formula; symmetry; system; functional; electron affinity [eV]
LuScN2; R-3m, rhombohedral; (21-34) surface plane, from the bulk band edges; ML-r2SCAN; 3.01
Sr2La2O5; C2/m; (001) surface, from the bulk band edges; ML-r2SCAN; 0.59